1. ZrMn2S4 (P4_122), Zr–Mn antisite pair, charge: 0: ML-r2SCAN energy to exchange two nearby atoms 0.25 eV
2. 3C-AlN, Al–N antisite pair, charge: 0: ML-r2SCAN energy to exchange two nearby atoms 14.38 eV
3. TcGa4VNaS9 (P2_12_12), V–Na antisite pair, charge: 0: ML-r2SCAN energy to exchange two nearby atoms 1.71 eV
4. Pt2Ag5FeSc (P-6), Ag–Pt antisite pair, charge: 0: ML-r2SCAN energy to exchange two nearby atoms -0.09 eV